Machine-learning estimates, not calculations

cubic YH2(111)/monoclinic Cu2GeS3(010) was studied in ML-estimated r2SCAN+rVV10 (remark: this method failed a lab check: work of separation), where its work of separation equals 1.7 J/m².